Estimated by a model fitted to DFT

estimated HSE06 predicts that a defect pair of iron at an interstitial site and substitutional vanadium on the silicon site in 4H-SiC [P63mc] has a binding energy of the complex ((vanadium_Si-Fe_i)[+] formed from vanadium_Si[0] + Fe_i[+], positive if bound) of 0.96 eV.

ML-predicted HSE06 gives the nearest-neighbour pair of one Li atom in place of a host Al atom and Se at a site normally held by O in theta-Al2O3 an association energy for Li_Al(+1) + Se_O(+3) → Li_Al–Se_O(+4) of 5.4 eV.

estimated HSE06 gives the Ca-on-In substitution next to one Si atom in place of a host In atom in crystalline InGaZnO4, with Ga and Zn ordered in rows a binding energy of the pair in charge state +2 of 0.37 eV.

ML-predicted HSE06 gives the first-neighbour pair formed by a single Mo atom replacing Ga and a single Si atom replacing Ga in β-Ga2O3 a fixed-charge binding energy (q = +4) of -0.87 eV.

surrogate HSE06 gives substitutional Br on the O site and Ag occupying one Si site side by side in alpha-quartz SiO2 [P3221] a binding energy, neutral complex from neutral partners of 7.57 eV.

ML-predicted HSE06 gives a F_i interstitial paired with a Mn_i interstitial in HfO2 [Pca21] a pair binding energy (F_i(-1) + Mn_i(-3) → F_i–Mn_i(-4)) of 0.14 eV.

surrogate HSE06 predicts that a nearest-neighbor pair of interstitial H and interstitial C in rhombohedral LaAlO3 has a binding energy (positive if they attract) (Fermi level at mid-gap) of 0.52 eV.

surrogate HSE06 gives Na on Ga's site next to interstitial N in wurtzite GaN a binding energy (positive if they attract) (Fermi level at the conduction band's bottom) of 0.03 eV.

ML-HSE06 gives the N_O-Re_Hf complex in HfZrO4 [Pc] (an ordered alloy) a neutral binding energy of 2.51 eV.

estimated HSE06 predicts that the Nb_Zr-Li_i complex in m-ZrO2 has a binding energy (positive if they attract) (Fermi level at mid-gap) of -0.05 eV.

ML-estimated HSE06 predicts that a vacancy of O next to interstitial Ni in A-La2O3 has a binding energy (attraction positive) for v_O(-1) + Ni_i(-1) → v_O–Ni_i(-2) of 1.11 eV.

ML-predicted HSE06 gives the nearest-neighbour pair of substitutional Ag on the Al site and the Ge-on-Al substitution in wurtzite AlN [P63mc] a complex binding energy, Ag_Al(-1) + Ge_Al(+1) → Ag_Al–Ge_Al(0) of 0.66 eV.